Source of all values: a machine-learned model estimating the named method's output, not calculations or measurements. Some random noise has been added.

The pairing energy (isolated defects minus complex) for neutral pair from neutral constituents for F on a lattice site neighboring an interstitial vanadium atom in silicon-I, according to ML-estimated HSE06, is 2.7 eV.
Turning to the vanadium interstitial held at a vacancy with four Bi on neighbouring lattice sites in Ge, the ML-estimated HSE06 interstitial detachment energy (cost of moving the added interstitial far from the cluster, all species neutral) amounts to 0.8 eV.
In this work, the association energy (energy cost of separating the pair) for neutral defects for the Li-O pair (Li_Ge–Oᵢ) in zinc-blende Si₀.₅Ge₀.₅ (ordered alloy structure) at the ML-estimated HSE06 level is 2.3 eV.
The predicted complex binding energy (positive if bound) for neutral pair from neutral constituents for the Sr(Si)–Mn(Ge) complex in zinc-blende Si0.5Ge0.5 (chemically ordered alloy), using ML-estimated HSE06, is about 2.0 eV.
The ML-estimated HSE06 prediction for the pairing energy (energy released on pairing) for neutral defects of the La–H complex (La$_{Si}$–H$_{i}$) in zinc-blende Si$_{0.5}$Ge$_{0.5}$ (atomically ordered alloy) is 2.18 eV.
Based on ML-estimated HSE06, the interstitial trapping energy (energy before capture minus energy after, neutral charge states throughout) for the vacancy-centred Mg2V cluster in Si after capturing tungsten at an interstitial site is estimated at 2.8 eV.
Next is a Fe substitutional next to an interstitial C atom in Ge, where ML-estimated HSE06 puts the pairing energy (neutral defects, positive means attraction) at about 2.5 eV.
Turning to a vacancy–Li defect pair (V_Ge–Li_Si) in zinc-blende SiGe (compositionally ordered alloy), the ML-estimated HSE06 binding energy (positive if they attract) (between neutral defects) amounts to 1.7 eV.
The ML-estimated HSE06 value of the binding energy Eb (neutral pair from neutral constituents, isolated defects minus complex) for a defect pair of tungsten at a substitutional site and sulfur in an interstitial position (W(Ge)–S(i)) in germanium is 1.1 eV.
For reference, the ML-estimated HSE06 incremental binding energy (separate cluster and interstitial minus the combined complex, all neutral) for one iron atom in an interstitial position held at a vacancy whose nearest neighbours include four Se in diamond-cubic Ge (#227) is 1.39 eV.
For interstitial hydrogen bound to the Bi4V cluster in germanium (Ge) (remark: all defects neutral), the incremental interstitial binding energy at the ML-estimated HSE06 level of theory is 0.43 eV.
The association energy (neutral defects, > 0 is attractive) for As on Ge's site next to Be on Ge's site in zinc-blende SiGe (F-43m, an ordered alloy), according to ML-estimated HSE06, is 1.34 eV.
For the Pt_i defect bound to the vacancy-centred P3V cluster in diamond-cubic Ge (Fd-3m, No. 227), ML-estimated HSE06 gives the interstitial trapping energy (energy before capture minus energy after, neutral charge states throughout) as 4.0 eV.
In ML-estimated HSE06, the complex binding energy for neutral defects (positive if bound) associated with interstitial B next to interstitial Zr in diamond cubic Si (Fd-3m) is 2.2 eV.
The pair binding energy (neutral defects, isolated defects minus complex) obtained with ML-estimated HSE06 for the (P_Ge + Fe_Si) complex in zinc-blende SiGe (ordered arrangement of the alloy atoms) is 2.20 eV.
The table lists the ML-estimated HSE06 binding energy (energy cost of separating the pair) for neutral pair from neutral constituents for Cr on Ge's site next to Si on Ge's site in diamond-cubic Ge (Fd-3m) as about 0.3 eV.
Property: incremental interstitial binding energy; system: gold at an interstitial site trapped by the vacancy-dopant cluster Te3V in diamond-cubic germanium (No. 227) (remark: all defects neutral); ML-estimated HSE06 value: about 2.1 eV.
